Hf-Sc-Zr compound HfScZr2 (space group Fm-3m) | ML-r²SCAN | solar absorptance of an opaque sample 37.9 %
CuPtZn11 (space group C2/m) | ML-r²SCAN | solar absorptance of an opaque sample 24.7 %
La-Sc-Al compound La3ScAl8 (space group P3m1) | ML-r²SCAN | solar absorptance of an opaque sample 36.8 %
Ti-Ta-W compound TiTa6W2 (space group C2/m) | ML-r²SCAN | solar absorptance of an opaque sample 35.8 %
Mn-Pd-Au compound MnPd2Au5 (space group Pbam) | ML-r²SCAN | solar absorptance of an opaque sample 35.7 %
barium scandium tantalum nitride Ba3ScTa2N3 (space group P4/nmm) | ML-r2SCAN+rVV10 | solar absorptance of an opaque sample 56.5 %
Y2IrIn4 (space group P4/nmm) | ML-r²SCAN | solar absorptance of an opaque sample 43.0 %
Zr-Ir-Zn compound Zr3Ir2Zn9 (space group C2) | ML-r²SCAN | solar absorptance of an opaque sample 41.6 %
α-Nb2C (space group Pnma) | ML-r²SCAN | solar absorptance of an opaque sample 44.0 %
Tm2Ni8SnPt8W2 (space group Pm) | ML-r²SCAN | solar absorptance of an opaque sample 38.5 %
strontium copper arsenide Sr3Cu4As4 (space group P-3m1) | ML-r²SCAN | solar absorptance of an opaque sample 61.0 %
Ca-Au-Sn compound CaAu2Sn2 (space group I4/mmm) | ML-r²SCAN | solar absorptance of an opaque sample 39.3 %
TaSm (space group I41/amd) | ML-r²SCAN | solar absorptance of an opaque sample 40.3 %
Mg-Rh-Au compound Mg8Rh2Au (space group C2/m) | ML-r²SCAN | solar absorptance of an opaque sample 32.0 %
WMo4In (space group F-43m) | ML-r²SCAN | solar absorptance of an opaque sample 37.5 %
Sc4GaI3F2 (space group C2/m) | ML-r²SCAN | solar absorptance of an opaque sample 68.6 %
Pd2Zr6Zn (space group P42/mnm) | ML-r²SCAN | solar absorptance of an opaque sample 37.2 %
Th-Zr-Ni compound ThZr3Ni2 (space group Fmm2) | ML-r²SCAN | solar absorptance of an opaque sample 33.2 %
Mg3Ta3W2Au4 (space group P4mm) | ML-r²SCAN | solar absorptance of an opaque sample 38.1 %
tantalum selenide Ta2Se (space group C2/m) | ML-r²SCAN | solar absorptance of an opaque sample 45.4 %
cobalt zinc boride Co3ZnB (space group R-3m) | ML-r²SCAN | solar absorptance of an opaque sample 41.9 %
Pd4InSi (space group Pnma) | ML-r²SCAN | solar absorptance of an opaque sample 38.6 %
lanthanum iron platinum arsenide La2FePtAs (space group P4/mmm) | ML-r²SCAN | solar absorptance of an opaque sample 51.0 %
rhodium iridium selenide Rh5IrSe8 (space group P2) | ML-r²SCAN | solar absorptance of an opaque sample 49.1 %
La8Al16ZnGa3Si12 (space group P-4m2) | ML-r²SCAN | solar absorptance of an opaque sample 34.6 %
Sr3In14Cu2Sn2Ru3 (space group C2) | ML-r²SCAN | solar absorptance of an opaque sample 39.4 %
Mg-Ag-In compound Mg3Ag5In (space group P63/mcm) | ML-r²SCAN | solar absorptance of an opaque sample 21.1 %
manganese copper nitride Mn3CuN (space group Pm-3m) | ML-r²SCAN | solar absorptance of an opaque sample 51.8 %
Sc4Te3S (space group R-3m) | ML-r2SCAN+rVV10 | solar absorptance of an opaque sample 55.2 %
Ac-Th-Ru compound AcTh2Ru3 (space group Pmmn) | ML-r²SCAN | solar absorptance of an opaque sample 42.4 %
Nb-Al compound NbAl12 (space group Im-3) | ML-r²SCAN | solar absorptance of an opaque sample 26.6 %
barium strontium niobium telluride Ba2Sr2Nb3Te10 (space group P4/nmm) | ML-r²SCAN | solar absorptance of an opaque sample 65.7 %